ML estimates for real and hypothetical materials:

According to ML-DFT-r2SCAN, a-Si–Al–O–N (31.5 at.% Si, 6 at.% Al, 43.8 at.% O and 18.8 at.% N) (remark: a learned potential made the glass) has a formation energy of -2.3 eV/atom.
At the ML-DFT-r2SCAN level, a-Si–Ta–Ti–O (26.67 at.% Si, 4.88 at.% Ta, 0.98 at.% Ti and 67.48 at.% O) (remark: a learned potential made the glass) shows a formation energy of -2.9 eV/atom.
At the ML-DFT-r2SCAN level, a-Al–Si–Y–O (13.5 at.% Al, 13.1 at.% Si, 10.8 at.% Y and 62.6 at.% O) (remark: a learned potential made the glass) shows a formation energy of -3.3 eV/atom.
According to ML-DFT-r2SCAN, amorphous Si84Sc16 oxide (remark: a learned potential made the glass) has a formation energy of -3.0 eV/atom.
According to ML-r2SCAN+D3, amorphous Si11Ge3Te28As58 (remark: a learned potential made the glass) has a formation energy of 0.1 eV/atom.
At the ML-DFT-r2SCAN level, a-Y–Mg–La–Si–O (16.1 at.% Y, 8.5 at.% Mg, 8.5 at.% La, 7.2 at.% Si and 59.8 at.% O) (remark: a learned potential made the glass) shows a formation energy of -3.4 eV/atom.
According to ML-r2SCAN+D3, a-GaSiTeSe (atomic ratio Ga:Si:Te:Se = 11:2:65:22) (remark: a learned potential made the glass) has a formation energy of -0.1 eV/atom.
At the ML-r2SCAN+D3 level, a-GeAsSe (atomic ratio Ge:As:Se = 12:27:61) (remark: a learned potential made the glass) shows a formation energy of -0.1 eV/atom.
At the ML-r2SCAN+D3 level, a-AsSe (atomic ratio As:Se = 68:32) (remark: a learned potential made the glass) shows a formation energy of 0.1 eV/atom.
At the ML-DFT-r2SCAN level, amorphous Ga63Sr37 oxynitride with 17% N (remark: a learned potential made the glass) shows a formation energy of -2.3 eV/atom.
At the ML-DFT-r2SCAN level, a-Ga–Y–O–N (35.5 at.% Ga, 8.3 at.% Y, 37.1 at.% O and 19.1 at.% N) (remark: a learned potential made the glass) shows a formation energy of -1.9 eV/atom.
At the ML-DFT-r2SCAN level, a-Si–Sc–Al–O (28.8 at.% Si, 2.7 at.% Sc, 2.7 at.% Al and 65.8 at.% O) (remark: a learned potential made the glass) shows a formation energy of -3.0 eV/atom.